According to ML-r2SCAN+rVV10, amorphous Ti32In23Se45 (remark: a learned potential made the glass) has a density (d) of 5.2 g/cm3.